These calculated values have been blurred a little, so none is exact

crystal, symmetry, system, theory, remark, binding energy when E_F lies at the conduction band's bottom [eV]
monoclinic HfO2, P21/c, C on O's site next to interstitial F, approximate HSE06, C_O–F_i can rearrange into a lower defect; F_i can rearrange into a lower defect, -0.25